At the ML-r2SCAN+rVV10 level, Sr$_{3}$Ge$_{2}$S$_{7}$ in Cmmm, orthorhombic shows a CBM effective mass of 0.61 m₀.

At the ML-r2SCAN+rVV10 level, P4$_{2}$/nmc HfO$_{2}$(100) on an I$\bar{4}$2d ZnSiAs$_{2}$(110) substrate (remark: this method failed a lab check) shows a work of separation of 1.42 J m⁻².

At the ML-r2SCAN+rVV10 level, glassy Hf–Al–O–N (20.9 at.% Hf, 17.1 at.% Al, 50.8 at.% O and 11.2 at.% N) (remark: a learned potential made the glass) shows a ρ of 7.29 g/cc.

At the ML-r²SCAN level, Sr$_{3}$ZnTa$_{2}$O$_{9}$ in P$\bar{3}$m1, trigonal (T = 300 K) shows an isotopically pure lattice thermal conductivity of 3.02 W m-1 K-1.